Surrogate-model predictions

formula	symmetry	case	theory	remark	result
hafnium zirconate	Pc, no. 7	defect pair of a tellurium-for-oxygen substitution and a titanium-for-zirconium substitution, an ordered alloy	ML-HSE06	shallow levels aren't counted	transition level (2+/0) below Ec 3.48 eV
diamond-cubic germanium	-	defect pair of barium on a lattice site and the fluorine interstitial	ML-predicted HSE06	shallow levels aren't counted	acceptor level (0/1−) below Ec 0.49 eV
beta-Si3N4	P63/m	interstitial Fe next to interstitial H	ML-HSE06	shallow levels aren't counted	double donor level (2+/1+) below Ec 3.99 eV
quartz (silicon dioxide)	P3₂21, no. 154	defect pair of the lithium interstitial and the nitrogen interstitial	ML-predicted HSE06	shallow levels aren't counted	triple donor level (3+/2+) below Ec 7.58 eV
hexagonal La2O3	P-3m1	Al on La's site next to Cu on La's site	estimated HSE06	shallow levels aren't counted	double acceptor level (1−/2−) below Ec 3.41 eV
diamond cubic Si	Fd-3m	Sc on Si's site next to interstitial O	ML-predicted HSE06	shallow levels aren't counted	donor level (1+/0) below Ec 0.64 eV
ZB gallium(III) arsenide	-	defect pair of a beryllium-for-gallium substitution and a calcium-for-gallium substitution	ML-estimated HSE06	shallow levels aren't counted	double acceptor level (1−/2−) below Ec 1.08 eV
cubic Sc2O3	Ia-3	Mg on Sc's site next to interstitial Cl	surrogate HSE06	shallow levels aren't counted	double donor level (2+/1+) below Ec 5.26 eV